A fitted model's guesses for known or invented materials (not first-principles results)

## Bi$_2$Rb$_3$KO$_5$ (Cm)
ML-r²SCAN results
energy of the next conduction band above the lowest one: 0.34 eV

## CaMg2Se3 (P-3m1)
ML-r2SCAN+rVV10 results
energy of the next conduction band above the lowest one: 0.76 eV

## CaY2Te4 (Pnma)
ML-r2SCAN+rVV10 results
energy of the next conduction band above the lowest one: 0.17 eV

## C$_{20}$H$_{24}$N$_8$O$_6$Se$_6$ (P$\bar{1}$)
ML-r2SCAN+rVV10 results
energy of the next conduction band above the lowest one: 0.07 eV

## YNa$_3$S$_3$ (R$\bar{3}$)
ML-r²SCAN results
energy of the next conduction band above the lowest one: 0.09 eV

## ZnMg$_2$O$_4$ (I4$_1$/a)
ML-r²SCAN results
energy of the next conduction band above the lowest one: 0.28 eV

## C$_7$H$_7$AsS$_4$W (P$\bar{1}$)
ML-r2SCAN+rVV10 results
energy of the next conduction band above the lowest one: 0.09 eV

## NaSrTi4Sb7O27 (P21/m)
ML-r²SCAN results
energy of the next conduction band above the lowest one: 0.14 eV